Estimated by a model fitted to DFT

We ran ML-estimated r²SCAN+rVV10 on orthorhombic ZnCl2(010) on a tetragonal BiOBr(001) substrate and found that its work per unit area to separate the interface into two free surfaces is 0.19 J m-2.